We used a machine-learned model to estimate what the named method would give for every value below; these are not calculations or measurements. Some random noise has been added.

With exchange and correlation described by ML-estimated HSE06, the pair binding strength (energy by which the neutral pair lies below its separate neutral constituents) for ZnSe (F-43m) containing the Ru interstitial and a single Br atom replacing Se as nearest neighbours is 0.4 eV.
ML-estimated r2SCAN | the Ru(0001)-on-Si3N4(10-10) (β-silicon nitride structure) interface carrying 9.1e14 F atoms per square centimetre (remark: not checked against measurements) | relaxed adhesion energy (work per area to split the interface, minimized over which surface keeps the impurity) | 1.2 J/m2
Estimated interstitial detachment energy (cost of moving the added interstitial far from the cluster, all species neutral) for a complex of one vacancy and two Zn on adjoining lattice sites in silicon after capturing a single Pd interstitial (ML-estimated HSE06): 2.7 eV.
The table lists the ML-estimated HSE06 neutral-state binding energy for Y2O3 (Ia-3) with Pt at an interstitial site sitting right next to interstitial Cl as 2.96 eV.
Entry for the TaB2 (AlB2 type)/SiGe(110) interface with Be on the Si sublattice (remark: an idealized interface): ML-estimated r2SCAN segregation energy per atom (most stable interface position minus a position inside the semiconductor) = -1.5 eV.
